Machine-learning estimates, not calculations

Formula & Space group & System & Functional & Migration barrier [eV] \\
\hline
Si3N4 & P63/m & Zr migration by the interstitial mechanism, β-phase, charge +1 & estimated r2SCAN & 0.98 \\